1. TiMn4Fe2Mo8W3 in C2/m: ML-r2SCAN meta-GGA DOS at the Fermi level 0.614 per eV per atom
2. HfIrPdZn in I-4m2: ML-r2SCAN meta-GGA DOS at the Fermi level 0.266 per eV per atom
3. SrAu2Pd4Al in R-3m, #166: ML-r2SCAN meta-GGA DOS at the Fermi level 0.302 per eV per atom
4. Mo2CoCu in Pmm2, #25: ML-r2SCAN meta-GGA DOS at the Fermi level 0.596 per eV per atom
5. La2Ta6VMo5Rh4 in Pmma, #51: ML-r2SCAN meta-GGA DOS at the Fermi level 0.604 per eV per atom
6. Ta2VTe6 in C2/m, #12: ML-r2SCAN+rVV10 DOS at the Fermi level 0.302 per eV per atom
7. Eu9Co3Cu7Ni3 in Imm2: ML-r2SCAN meta-GGA DOS at the Fermi level 0.78 per eV per atom
8. Nd2MnGeF2 in R-3m, #166: ML-r2SCAN meta-GGA DOS at the Fermi level 0.174 per eV per atom
9. V11Co in Immm, #71: ML-r2SCAN meta-GGA DOS at the Fermi level 1.16 per eV per atom
10. Sc3MgC in P4/nmm, #129: ML-r2SCAN meta-GGA DOS at the Fermi level 0.625 per eV per atom
11. Sb3TeGe6 in P21/m, #11: ML-r2SCAN+rVV10 DOS at the Fermi level 0.191 per eV per atom
12. BaMgAl3 in I-4m2, #119: ML-r2SCAN meta-GGA DOS at the Fermi level 0.341 per eV per atom